All results below come from a machine-learned surrogate that estimates what the named method would give; none is a calculation or measurement. Some random noise has been added.

The entry for Sb on the Si sublattice at the plane of contact between Ti2In5 and Si(001) (remark: an idealized interface) records the ML-estimated DFT (r2SCAN) interface segregation energy as -0.4 eV.
As for the Na_i defect at the interface between FeGe and Ge(001) (remark: an idealized interface), the interfacial segregation energy (energy at the preferred interface site, taking the semiconductor interior as zero) with ML-estimated DFT (r2SCAN) comes out at about -2.0 eV.
We report the ML-estimated DFT (r2SCAN) segregation energy (energy change on moving the dopant from inside the semiconductor to its most stable interface site) for the YCu5/Si(110) interface with the Cr interstitial (remark: an idealized interface) as about -2.3 eV.
With exchange and correlation described by ML-estimated DFT (r2SCAN), the dopant segregation energy (best interface site relative to the semiconductor interior, negative if the interface is preferred) for an interface between NiGe and Si(001) containing P on the Si sublattice (remark: an idealized interface) is -1.1 eV.
With exchange and correlation described by ML-estimated DFT (r2SCAN), the segregation energy (minimum dopant energy over interface sites minus its energy within the semiconductor) for an interface between TiOs and Si(111) containing an extra Ag atom between lattice sites (remark: an idealized interface) is -2.58 eV.
The table lists the ML-estimated DFT (r2SCAN) energy of segregation (dopant at the optimal interface site minus dopant in the semiconductor) for an interstitial Fe atom at the Si(110) face beneath a layer of Ti3Pt5 (relaxed from COD 1522192) (remark: an idealized interface) as -2.0 eV.
Property: segregation energy per dopant atom; system: an interstitial Pt atom at an interface site in the Mo3Ga (relaxed from COD 4003990)/Si(001) stack (remark: an idealized interface); ML-estimated DFT (r2SCAN) value: -2.1 eV.
The ML-estimated DFT (r2SCAN) value of the best-site segregation energy for a substitutional Be atom at an interface site in the ScGa2/SiGe(001) stack (remark: an idealized interface) is -1.1 eV.
ML-estimated DFT (r2SCAN) predicts the best-site segregation energy (interface minus semiconductor interior) for the Zr5Ge3/Si(110) heterointerface hosting one Mo atom in an interstitial position (remark: an idealized interface) to be about -3.0 eV.
Next is an interface between Hf4CuSi4 (relaxed from COD 7213544) and Si(110) containing the Se_Si substitutional defect (remark: an idealized interface), where ML-estimated DFT (r2SCAN) puts the segregation energy (final minus initial energy as the dopant leaves the semiconductor interior for the best interface site) at -3.5 eV.
